Estimates from a network trained on simulations for real and hypothetical materials (not calculations).

* glassy Se$_{73}$Sb$_{20}$Ge$_{7}$: ML-r2SCAN+D3 (remark: a learned potential made the glass) predicted E$_{g}$ excluding tail states 1.25 eV
* amorphous Te26As48S26: ML-r²SCAN (remark: a learned potential made the glass) total dielectric constant (electronic + ionic) 16.1
* Ba$_{2}$HgSe$_{3}$ (space group Pnma, No. 62): ML-G0W0 with spin-orbit coupling predicted band gap E$_{g}$ 2.14 eV
* VPt$_{6}$Au (space group P4/mmm, No. 123): ML-r²SCAN shear modulus 76 GPa
* TiVN$_{2}$ (space group I4$_{1}$/amd, No. 141): ML-r2SCAN, quasi-harmonic to first order r²SCAN orientation-averaged coefficient of linear thermal expansion at room temperature 6.3 ppm/°C
* glassy Te$_{46}$Ge$_{41}$Sb$_{13}$: ML-r2SCAN+D3 (remark: a learned potential made the glass) ΔE$_{f}$ 0.07 eV per atom
* Nb$_{3}$AlB$_{4}$ (space group Pmmm, No. 47): ML-r²SCAN formation energy -0.70 eV per atom
* WO(PO$_{4}$) (space group P2$_{1}$, No. 4), (201) facet: ML-r²SCAN surface energy 1.00 J m⁻²